# Neural-network predictions for possibly hypothetical materials (not first-principles results)

compound; space group; functional; result
Ca6As2C; R-3, #148; ML-r2SCAN+rVV10; plasma frequency 1.3 eV
Ni4Cu4Al; I4/mmm, #139; ML-r²SCAN; plasma frequency 5.1 eV
Mn15Co2Ni14Ag; Pn-3m; ML-r²SCAN; plasma frequency 4.8 eV
Al3ZnSn4Ru4PtRh3; I4/mmm, #139; ML-r²SCAN; plasma frequency 4.1 eV
YPtSb2; P4/nmm; ML-r²SCAN; plasma frequency 4.5 eV
YCo4Al3; P4/mmm; ML-r²SCAN; plasma frequency 3.2 eV
MnCr3Co24Cu4; Immm; ML-r²SCAN; plasma frequency 3.7 eV
NiRh6Ga; C2/m, #12; ML-r²SCAN; plasma frequency 3.4 eV
ZrTiSnGe; P21/m, #11; ML-r²SCAN; plasma frequency 2.2 eV
YSe2Te; P-6m2; ML-r2SCAN+rVV10, from the Fermi surface; mean plasma frequency 6.4 eV
Mg6PtAg5; Cmc21, #36; ML-r²SCAN; plasma frequency 6.9 eV
Mn4BaSb12; Im-3; ML-r2SCAN, from the Fermi surface; mean plasma frequency 2.3 eV
YMn4CrNi4Au4; C2; ML-r²SCAN; plasma frequency 2.8 eV
Y4N3; I4/mmm, #139; ML-r²SCAN; plasma frequency 3.4 eV
Pb2P3O10; Cm, #8; ML-r2SCAN+rVV10, from the Fermi surface; mean plasma frequency 1.2 eV
Sc3FePd12; P4/mmm, #123; ML-r²SCAN; plasma frequency 3.7 eV
Mg2HfZn4Sn; P4/mmm, #123; ML-r²SCAN; plasma frequency 5.4 eV
CaCoC; Pm, #6; ML-r²SCAN; plasma frequency 1.7 eV
MgAl2GaB10Mo2; Pm, #6; ML-r²SCAN; plasma frequency 3.5 eV
HfTa2ReOsB2; Amm2, #38; ML-r2SCAN, from the Fermi surface; mean plasma frequency 3.5 eV
In3ZnGa3; C2/m; ML-r²SCAN; plasma frequency 6.8 eV
Co3Bi2SbTeSe2; P3m1, #156; ML-r²SCAN; plasma frequency 2.3 eV
PdIr3Se8; C2/m, #12; ML-r2SCAN+rVV10; plasma frequency 3.5 eV
Hf2InGa; P4/mmm, #123; ML-r²SCAN; plasma frequency 5.4 eV
MnCu5; C2/m, #12; ML-r²SCAN; plasma frequency 6.2 eV
LaPdSn2; Cmcm, #63; ML-r²SCAN; plasma frequency 4.0 eV
NbSnSb; Fddd, #70; ML-r²SCAN; plasma frequency 2.5 eV
Mg2In3Fe4Ge6; P2, #3; ML-r2SCAN, from the Fermi surface; mean plasma frequency 1.7 eV
Ca2Co2CP2; C2/m, #12; ML-r²SCAN; plasma frequency 2.9 eV
Pd7Au4Cd; P21/m, #11; ML-r²SCAN; plasma frequency 4.4 eV
ScZn2Ga; P3, #143; ML-r²SCAN; plasma frequency 3.2 eV
CoPdCu6; P-6m2, #187; ML-r²SCAN; plasma frequency 4.5 eV